Estimates, from a fitted model

Columns: ML-estimated highest Γ-point phonon frequency [wavenumbers]; ML-estimated thermal conductivity [W/(m K)]; ML-estimated Debye temperature [kelvins]; ML-estimated melting point [K]
Mg₂As₁.₁₇P₀.₈₃O₇ | 1188 4.12 587 1496
HTi(SiO3)2 | 1867 4.44 577 1366
VFe₃BO₇ | 1126 3.06 479 1490
potassium hexabromopalladate(IV) (K₂PdBr₆) | 258 0.78 142 686
KGe₃S₉Ta | 481 1.01 222 1078
Na₆Sb₄Pt₃S₁₆ | 379 1.17 206 870
Sn2O | 320 14.1 213 861
hexagonal Al₂Nb (P6₄22, no. 181) | 412 22.6 532 2017